These calculated values have been blurred a little, so none is exact

approximate HSE06 predicts that the 1NN complex of Sn substituting for Hf with one N atom in place of a host O atom in monoclinic HfO2 (remark: some electrons of N_O–Sn_Hf(-3) may be the host's own) has a transition level above valence band (-1/-3) of 4.92 eV.